Surrogate-model predictions

alpha-Al2O3, phosphorus replacing an aluminum atom next to an extra, interstitial potassium atom; surrogate HSE06; pair binding energy (P_Al(-4) + K_i(-1) → P_Al–K_i(-5)) 2.35 eV
diamond cubic Si in Fd-3m, no. 227, pair made of a substitutional chlorine impurity and an interstitial vanadium atom; ML-predicted HSE06 (remark: shallow levels aren't counted); (1+/0) donor level below the conduction band 0.47 eV